Q: What does ML-r²SCAN+rVV10 give for C10H15N3O5 (P21, No. 4)?
A: The me* is 10.5 m_e.

Q: What does ML-HSE06+SOC give for In0.5Ga0.5P/Al0.625Ga0.375As on GaAs(001) (remark: this method failed a lab check)?
A: The VBO (In0.5Ga0.5P relative to Al0.625Ga0.375As) is -0.13 eV.